Surrogate-model predictions

ML-HSE06 gives the first-neighbour pair formed by the Cd vacancy and the Sr-on-Cd substitution in zinc-blende CdTe a binding energy for Sr_Cd(0) + v_Cd(-2) → Sr_Cd–v_Cd(-2) of 0.22 eV.
surrogate HSE06 gives B in place of one As atom next to interstitial Na in cubic BAs [F-43m] a stabilization energy of the pair in B_As(-2) + Na_i(+1) → B_As–Na_i(-1) of 1.42 eV.
ML-predicted HSE06 gives the N_Si-Cu_i pair in diamond cubic Si [Fd-3m] a binding energy (positive if they attract) (Fermi level at mid-gap) of 1.15 eV.
ML-predicted HSE06 gives the Ni_i-O_i pair in zinc-blende SiGe [F-43m] (an ordered alloy) a binding energy (positive if they attract) (Fermi level at the valence band's top) of 0.31 eV.
estimated HSE06 predicts that Lu at a Ti site paired with a Re_Ti substitution in anatase TiO2 has a binding energy (positive if they attract) (between neutral defects) of 2.75 eV.
ML-estimated HSE06 gives substitutional S on the Se site paired with C occupying one Se site at nearest-neighbour distance in 2H-WSe2 [P63/mmc] a pair binding energy at total charge -1 of 0.03 eV.
ML-predicted HSE06 predicts that the 1NN complex of P on the Si sublattice with Se occupying one Si site in 4H-SiC has an association energy for P_Si(+1) + Se_Si(0) + e⁻ → P_Si–Se_Si(0) of 0.47 eV.
estimated HSE06 gives P at an O site beside Al in place of one Hf atom in Hf0.5Zr0.5O2 in hafnia's polar orthorhombic form, with Hf and Zr in alternate (001) planes an energy released by the reaction Al_Hf(-1) + P_O(+3) → Al_Hf–P_O(+2) of 2.39 eV.
ML-estimated HSE06 predicts that the Ga_Si-Mg_Si pair in beta-Si3N4 has a complex binding energy with E_F at the conduction band's bottom of -1.4 eV.
estimated HSE06 predicts that a complex of Be in place of one La atom and Zr on the La site in hexagonal La2O3 has a neutral-state association energy of 4.16 eV.
ML-HSE06 predicts that F replacing a S atom next to Ti on the W site in bulk 2H-WS2 has an energy lowering upon pairing, F_S(+1) + Ti_W(-1) → F_S–Ti_W(0) of 1.35 eV.
surrogate HSE06 gives the 1NN complex of the C interstitial with interstitial H in rutile GeO2 a complex binding energy for total charge -1 of 1.54 eV.
ML-HSE06 gives substitutional Si on the N site in the first coordination shell of a vacancy left by a missing Ga atom in alpha-GaN a pair binding energy (Si_N(+2) + v_Ga(+1) → Si_N–v_Ga(+3)) of 7.11 eV.
ML-HSE06 predicts that In substituting for Al paired with Si occupying one O site at nearest-neighbour distance in alpha-Al2O3 [R-3c] has a defect-pair binding energy for In_Al(-2) + Si_O(-2) → In_Al–Si_O(-4) of 0.22 eV.
ML-predicted HSE06 predicts that the Si-on-In substitution directly beside the Cu-on-In substitution in bixbyite In2O3 has an equilibrium binding energy at mid-gap of 0.86 eV.
ML-estimated HSE06 gives Nb on Hf's site next to W on Hf's site in monoclinic HfO2 [P21/c] an energy gain upon Nb_Hf(+1) + W_Hf(+2) → Nb_Hf–W_Hf(+3) of -0.23 eV.
estimated HSE06 predicts that one C atom in place of a host O atom with Al occupying one Sc site as its nearest neighbour in bixbyite Sc2O3 has a binding energy (positive if they attract) (Al_Sc(0) + C_O(-2) → Al_Sc–C_O(-2)) of 0.49 eV.
ML-HSE06 predicts that a complex of Sn in place of one In atom and W replacing a Ga atom in CuAu-type InGaAs2 (an ordered alloy) has a stabilization energy of the pair in Sn_In(+1) + W_Ga(+1) → Sn_In–W_Ga(+2) of -0.26 eV.
surrogate HSE06 predicts that the Bi_C-In_C pair in diamond has a binding energy (attraction positive) for Bi_C(+1) + In_C(-1) → Bi_C–In_C(0) of 1.03 eV.
surrogate HSE06 gives substitutional La on the Zr sublattice next to P replacing an O atom in m-ZrO2 a binding energy associated with La_Zr(-1) + P_O(+3) → La_Zr–P_O(+2) of 1.14 eV.
ML-HSE06 predicts that H at an interstitial site in the first coordination shell of the Sr-on-Ga substitution in zinc-blende GaAs has a defect-pair binding energy for Sr_Ga(-1) + H_i(+1) → Sr_Ga–H_i(0) of 0.89 eV.
ML-predicted HSE06 predicts that Mg at a Si site paired with O substituting for N in Si2N2O [Cmc21] has an equilibrium binding energy at the valence band's top of 1 eV.
ML-HSE06 predicts that one Be atom in an interstitial position in the first coordination shell of the Cl-on-O substitution in β-Ga2O3 has a reaction energy gain for Cl_O(+1) + Be_i(+2) → Cl_O–Be_i(+3) of -0.77 eV.
estimated HSE06 predicts that a complex of Ag replacing a Zn atom and Y substituting for Zn in wurtzite ZnO [P63mc] has a binding energy for Ag_Zn(-1) + Y_Zn(+1) → Ag_Zn–Y_Zn(0) of 0.55 eV.
estimated HSE06 gives a nearest-neighbor pair of scandium at a zirconium site and substitutional carbon on the oxygen sublattice in zircon-type ZrSiO4 a binding energy (positive if they attract) (C_O(+1) + Sc_Zr(-1) → C_O–Sc_Zr(0)) of 0.61 eV.
ML-predicted HSE06 predicts that a single Sb atom replacing Ga as a nearest neighbour of the N-on-P substitution in zinc-blende GaP [F-43m] has a neutral complex dissociation energy of 0.73 eV.
surrogate HSE06 gives the As_Ga-Ga_Zn complex in crystalline InGaZnO4, with Ga and Zn ordered in rows a binding energy (positive if they attract) (Fermi level at the conduction band's bottom) of 0.13 eV.
estimated HSE06 predicts that Sb at a site normally held by Sn and one Y atom in place of a host Sn atom side by side in litharge-type SnO has a binding energy for all-neutral constituents of -0.17 eV.
ML-predicted HSE06 predicts that a Cr atom at an interstitial site beside a vacancy on the Mo site in bulk 2H-MoS2 has a binding energy with pair and constituents neutral of 4.1 eV.
estimated HSE06 predicts that Fe on Al's site next to Nb on Al's site in wurtzite AlN [P63mc] has a binding energy of the neutral pair of 1.51 eV.
ML-estimated HSE06 predicts that a complex of a Sb_Sr substitution and a Co atom at an interstitial site in tetragonal SrTiO3 [I4/mcm] has a charge-conserving binding energy for Sb_Sr(+3) + Co_i(+3) → Sb_Sr–Co_i(+6) of 0.1 eV.
surrogate HSE06 predicts that the F_Ge-Li_i complex in diamond-cubic Ge [Fd-3m] has a fixed-charge binding energy for F_Ge(-1) + Li_i(+1) → F_Ge–Li_i(0) of 1.13 eV.